{"formula": "Ga0.7Dy0.3O1.5/Si heterojunction", "xc": "ML-r2SCAN with hybrid band edges", "remark": "a learned potential made the glass; this method failed a lab check; 4f levels left out", "conduction band lineup (Ga0.7Dy0.3O1.5 measured from Si) [eV]": 0.2}
{"formula": "Nb(110)/1L-BiOCl junction", "xc": "ML-r2SCAN+rVV10", "energy per unit area to separate the interface into unrelaxed slabs [J/m²]": 1.0}
{"formula": "KBe2(BO3)F2", "sg": "R32, #155", "xc": "ML-r2SCAN", "effective hole mass [m₀]": 3}
{"formula": "HfO2 with a Ta3Cu overlayer", "xc": "ML-r2SCAN", "remark": "a learned potential made the glass; this method failed a lab check", "effective work function [eV]": 3.8}
{"formula": "stack of two NbIrS4 monolayers", "xc": "ML-r2SCAN+rVV10", "remark": "this method failed a lab check", "interfacial work of separation [J/m²]": 0.35}
{"formula": "(103) KTl2Sn2 surface", "sg": "I4/mmm, #139", "xc": "ML-r2SCAN+rVV10", "work function φ [eV]": 3.7}
{"formula": "NiSi(BO3)2", "sg": "R-3, #148", "case": "neutral vacant O site, oxygen-rich environment", "xc": "ML-r2SCAN+U", "defect formation enthalpy ΔH_f [eV]": 6.9}
{"formula": "Fe15Pd44B", "sg": "P4/m, #83", "xc": "ML-r2SCAN", "formation energy [eV/atom]": -0.1}
{"formula": "Ni2TiSb", "sg": "C2/m, #12", "case": "Ni interstitial migration, path: the easiest", "xc": "ML-r2SCAN on a learned potential's paths", "migration energy [eV]": 0.8}
{"formula": "SiO2 with a Pt3Mn overlayer", "xc": "ML-r2SCAN", "remark": "a learned potential made the glass", "work per unit area to separate the interface without relaxation [J/m²]": 0.6}
{"formula": "CdS1−xTex (x = 0.25)/InxAl1−xAs (x = 0.875) interface, pseudomorphic on InP(110)", "xc": "ML-HSE06+SOC", "remark": "this method failed a lab check", "valence band lineup (CdS0.75Te0.25 measured from In0.875Al0.125As) [eV]": -0.7}
{"formula": "Bi3ScTa12O36", "sg": "Cm, #8", "xc": "ML-r2SCAN, quasi-harmonic to first order", "mean linear thermal expansion coefficient at 300 K from r2SCAN [10⁻⁶/K]": 5}
{"formula": "GdBiO4", "sg": "P21/c", "xc": "ML-r2SCAN", "conduction-band effective mass [m₀]": 0.5}
{"formula": "PbHfO3/BaHfxTi1−xO3 (x = 0.75) interface, pseudomorphic on SrHfO3(001)", "xc": "an ML model of a dielectric-dependent hybrid+SOC", "remark": "this method failed a lab check", "valence band lineup (PbHfO3 measured from BaHf0.75Ti0.25O3) [eV]": 1.0}
{"formula": "In0.6875Al0.3125P/Al0.875Ga0.125P0.5625Sb0.4375 on Ge(110)", "xc": "ML-HSE06+SOC", "remark": "this method failed a lab check", "valence band lineup (In0.6875Al0.3125P measured from Al0.875Ga0.125P0.5625Sb0.4375) [eV]": -0.6}
{"formula": "TlIn7Te6Se2", "sg": "C2, #5", "xc": "ML-r2SCAN+rVV10", "conduction-band effective mass [m₀]": 0.21}